Surrogate-model predictions

formula & functional & remark & work per unit area to separate the interface into two free surfaces [J/m²] \\
\hline
MoSi$_{2}$ (001) with a Ti$_{2}$Se (100) overlayer & ML-estimated r2SCAN+rVV10 & - & 2.91 \\
Fm-3m Co(110) on Fm-3m NbC(100) & ML-estimated r2SCAN+rVV10 & - & 2.91 \\
Sm (0001) with a MoP (10$\bar{1}$0) overlayer & ML-estimated r2SCAN+rVV10 & - & 3.45 \\
SrO (100) with a NiSi$_{3}$P$_{4}$ (100) overlayer & ML-estimated r2SCAN+rVV10 & - & 0.44 \\
Ti$_{2}$InN (10$\bar{1}$0) with a V$_{3}$Ge (100) overlayer & ML-estimated r2SCAN+rVV10 & - & 2.1 \\
P-6m2 InSe(0001) on I41/amd YVO4(100) & ML-estimated r2SCAN+rVV10 & - & 0.28 \\
Bi$_{12}$GeO$_{20}$ (110) with a PdGa (110) overlayer & ML-estimated r2SCAN+rVV10 & this method failed a lab check: work of separation & 1.14 \\
Mo$_{3}$B$_{2}$ (110) with a Sr (10$\bar{1}$1) overlayer & ML-estimated r2SCAN+rVV10 & - & 2.35 \\